These calculated values have been blurred a little, so none is exact

Compound  Space group  Case  Functional  Remark  Result
4H-SiC  P63mc  first-neighbour pair formed by Cl on the C sublattice and Ti occupying one Si site  approximate HSE06  -  binding energy of the 0 complex 1.18 eV
monoclinic HfO2  P21/c  nearest-neighbor pair of a missing oxygen atom and a barium atom occupying a hafnium site  approximate HSE06  the host may rearrange around Ba_Hf–v_O(+2); a lower state of Ba_Hf–v_O(+2) may be missing; the host may rearrange around Ba_Hf(0)  binding energy (positive if they attract) (Ba_Hf(0) + v_O(+2) → Ba_Hf–v_O(+2)) 1.58 eV
wurtzite GaN  -  F on N's site next to Li on Ga's site  approximate HSE06  -  defect-pair binding energy for F_N(+2) + Li_Ga(-2) → F_N–Li_Ga(0) 3.05 eV